Surrogate-model predictions

4H-SiC, nearest-neighbor pair of an Al_Si substitution and substitutional Al on the Si sublattice | estimated HSE06 | binding energy (positive if they attract) (between neutral defects) 0.23 eV